Estimated by a model fitted to DFT

Q: What does estimated r²SCAN+rVV10 give for Fd-3m LaPt2(110) on R32 Ni3S2(01-12)?
A: The W_sep is 3.17 J/m².

Task: estimate the estimated r²SCAN+rVV10 result for P2/c ScTaO4(010) on R-3 MgPdF6(01-12).
Answer: W_sep 1.04 J/m²

Q: What does estimated r²SCAN+rVV10 give for fcc Au (100) covered by AlB2-type YSi2 (11-20)?
A: The W_sep is 2.22 J/m².

Q: What does estimated r²SCAN+rVV10 give for P63/mmc Ru(10-11) on Im-3m Ta(100)?
A: The W_sep is 5.27 J/m².